{"compound": "Zr-Al-Cr-In compound ZrAl₃Cr₃In", "space_group": "P4/mmm", "method": "ML-r2SCAN", "absorptive part of the interband relative permittivity at 3 eV": 18}
{"compound": "Hf3GeO8", "space_group": "I-42m", "system": "Al on Hf's site, in the growth that favours it most", "method": "ML-r2SCAN with HSE06 band edges", "remark": "further charges may be stable", "formation energy E_f of the defect with charge 0 for a Fermi level at the top of the valence band [eV]": 2.3}
{"compound": "WNiAl", "space_group": "P4/nmm", "method": "ML-r2SCAN", "absorptive part of the interband relative permittivity at 1 eV": 25}
{"compound": "Zn3In2Te6", "space_group": "R3", "system": "at 300 K", "method": "ML-r2SCAN", "heat-capacity-weighted anharmonic linewidth (% of frequency)": 1.3}
{"compound": "LuNiGe₂ (lutetium nickel germanide)", "space_group": "Cmcm", "method": "ML-r2SCAN", "absorptive part of the interband relative permittivity at 0.75 eV": 33}
{"compound": "Y-Pr compound YPr₃", "space_group": "Pm-3m", "method": "ML-r2SCAN", "reflectivity at 650 nm [%]": 64}
{"compound": "Nb-Sn-Ni-Pt compound NbSnNiPt", "space_group": "Pmmm", "method": "ML-r2SCAN", "absorption cross section per unit volume of a small sphere in water from 400 to 700 nm [μm²/μm³]": 12}
{"compound": "Zr5Ti2Fe2Ag9Ir18", "space_group": "P4/mmm", "method": "ML-r2SCAN", "reflectivity at 450 nm [%]": 58}
{"compound": "Al₄₂Si₂GeC₃", "space_group": "P4₂22", "method": "ML-r2SCAN", "absorptive part of the interband relative permittivity at 5 eV": 3.1}
{"compound": "Ni₂FeTaO₆ (nickel iron tantalum oxide)", "space_group": "R3", "method": "ML-r2SCAN+U shifted to the HSE06 gap", "birefringence at 589 nm": 0.05}
{"compound": "Ga₂BaSi₂O₈", "space_group": "P2₁/c", "system": "interstitial oxygen (Oᵢ), at the allowed chemical potentials that minimize its formation energy", "method": "ML-r2SCAN with HSE06 band edges", "remark": "further charges may be stable", "formation energy E_f of the defect with charge +2 for a Fermi level at the top of the valence band [eV]": 1.5}
{"compound": "Pd₁₂Ni₁₂Ga₃Ca₂Sr₄", "space_group": "Immm", "method": "ML-r2SCAN", "lowest bulk plasmon energy [eV]": 9}
{"compound": "Na₂BS₃H", "space_group": "Pnma", "method": "ML-r2SCAN", "phonon free energy F_ph(50 K) [meV atom⁻¹]": 72}
{"compound": "weberite InCuNa₂F₇", "method": "ML-r2SCAN shifted to the HSE06 gap", "Δn (long-wavelength limit)": 0.026}
{"compound": "TiWP₂O₈", "space_group": "P2₁/m", "method": "ML-r2SCAN+U", "v_m [km/s]": 3.1}
{"compound": "Pt₂Pd₂V₂NbTi", "space_group": "P2/m", "method": "ML-r2SCAN", "density of states at the Fermi level with spin-orbit coupling [per eV per atom]": 0.64}